Surrogate-model predictions

## AuSn4(010) [Ccce] on top of BaAg2(011) [Imma]
ML-predicted r2SCAN+rVV10 results
separation work: 1.15 J/m^2

## Co2B(110) [I4/mcm] on top of K2PdCl4(100) [P4/mmm]
ML-predicted r2SCAN+rVV10 results
remark: this method failed a lab check: work of separation
separation work: 1.08 J/m^2

## SrPd2(100) [Fd-3m] on top of CoB(210) [Pnma]
ML-predicted r2SCAN+rVV10 results
separation work: 2.88 J/m^2

## IrGe(011) [Pnma] on top of NaHF2(11-20) [R-3m]
ML-predicted r2SCAN+rVV10 results
remark: this method failed a lab check: work of separation
separation work: 0.63 J/m^2

## W(110) [Im-3m] on top of BiO2(100) [C2/c]
ML-predicted r2SCAN+rVV10 results
remark: this method failed a lab check: work of separation
separation work: 3.87 J/m^2

## LaTe(100) [Fm-3m] on top of Pd7Se4(100) [P2_12_12]
ML-predicted r2SCAN+rVV10 results
separation work: 2.22 J/m^2

## P63/mmc Os(10-10) on Fm-3m ThP(100)
ML-predicted r2SCAN+rVV10 results
separation work: 4.26 J/m^2

## P42/nmc ZrO2(001) on Cc Cu2SiS3(010)
ML-predicted r2SCAN+rVV10 results
separation work: 0.78 J/m^2

## CoPt(100) [P4/mmm] on top of AlN(10-10) [P6_3mc]
ML-predicted r2SCAN+rVV10 results
remark: this method failed a lab check: work of separation
separation work: 2.14 J/m^2

## PrMg(110) [Pm-3m] on top of Ba3V2O8(0001) [R-3m]
ML-predicted r2SCAN+rVV10 results
remark: this method failed a lab check: work of separation
separation work: 0.61 J/m^2

## Zn(0001) [P6_3/mmc] on top of Mo2C(111) [Pbcn]
ML-predicted r2SCAN+rVV10 results
separation work: 3.05 J/m^2

## Fd-3m La2Zr2O7(110) on P-43m Cu3TaS4(110)
ML-predicted r2SCAN+rVV10 results
separation work: 0.75 J/m^2

## TiB(001) [Pnma] on top of LiO(10-10) [P6_3/mmc]
ML-predicted r2SCAN+rVV10 results
remark: this method failed a lab check: work of separation
separation work: 3.54 J/m^2

## CdO(100) [Fm-3m] on top of SrSe(100) [Fm-3m]
ML-predicted r2SCAN+rVV10 results
separation work: 0.69 J/m^2

## Fm-3m Ac(111) on Pnma TiSi(001)
ML-predicted r2SCAN+rVV10 results
separation work: 2.12 J/m^2

## Xe(110) [Fm-3m] on top of InGaSb2(001) [P-4m2] [zincblende (100)]
ML-predicted r2SCAN+rVV10 results
separation work: 0.15 J/m^2